Properties predicted by machine learning for real and hypothetical materials:

* Zn4Ga5Cu12Bi2 intermetallic (space group C2/m): ML-r2SCAN estimated band gap 0.00 eV
* LiNbTeO6 (space group R3), (0001) surface plane: ML-r2SCAN surface energy 0.98 J/m²
* P6/mmm SrAg5(10-10) on R-3c InF3(01-12): ML-r2SCAN+rVV10 with HSE06 band edges (remark: this method failed a lab check) electron barrier 0.16 eV
* K0.5Ag0.5NbO3/AgTaO3 on KTa0.5Nb0.5O3(001): an ML model of a dielectric-dependent hybrid + spin-orbit coupling (remark: this method failed a lab check) electron barrier from the first layer into the second 0.73 eV
* LaZnGa2AlP4O (space group P63mc): ML-r2SCAN hole mass 0.61 m_e
* zinc telluride (ZnTe) (space group F-43m), Zn-site Ga (GaZn): ML-r2SCAN+rVV10 with HSE06 band edges (remark: further charges may be stable) transition level above valence band (0/-1) 1.85 eV
* Ag4Cd2Pt3 (space group R3m): ML-r2SCAN formation energy -0.15 eV per atom
* Ag2In2SiS6 (space group Cc): ML-r2SCAN+rVV10 formation energy -0.61 eV per atom